A fitted model's guesses.

When the interface between Na(110) and anti-rutile-type Ti2N(101) is calculated with ML-r2SCAN+rVV10 (remark: this method failed a lab check), the work of separation W_sep is 1.12 J/m^2. We ran ML-DFT (r2SCAN) on orthorhombic Fe3Mg (Imm2, #44) and found that its Drude plasma frequency is 5.32 eV.